Task: estimate the ML-r2SCAN+rVV10 result for C12H12CrN2O6S [C2/c].
Answer: splitting between the lowest CB and the next like-spin CB 0.00 eV